ordered GeSe1.5S0.5 (C2), at a temperature of 300 K | ML-r2SCAN+rVV10 | monoisotopic lattice thermal conductivity: 4.5 W/m·K
SrSiGe3Te2Rh6 (Pmmm) | ML-r2SCAN+rVV10 | elastic shear modulus: 54 GPa
BaMoF6 (001) (P1), from the bulk band edges | ML-r2SCAN+U | IP: 7.05 eV
GaSb1−xPx (x = 0.1875)/InxAl1−xAs (x = 0.125), coherently strained to (001)-oriented ZnSe | ML-HSE06+SOC (remark: this method failed a lab check) | valence band offset E_v(GaSb0.8125P0.1875) − E_v(In0.125Al0.875As): 1.33 eV
Na5MoO4N (Cmcm) | ML-DD-r2SCANH with spin-orbit coupling | estimated electronic band gap: 5.62 eV
NiZn2CrO6 (Pmmm) | ML-r2SCAN+U | formation enthalpy: -1.48 eV per atom
Ba2PdS3 (110) (Immm), from the bulk band edges | ML-r²SCAN | IP: 4.32 eV
Cr2Ni2C3 (112) (C2/m) | ML-r²SCAN | work function: 4.96 eV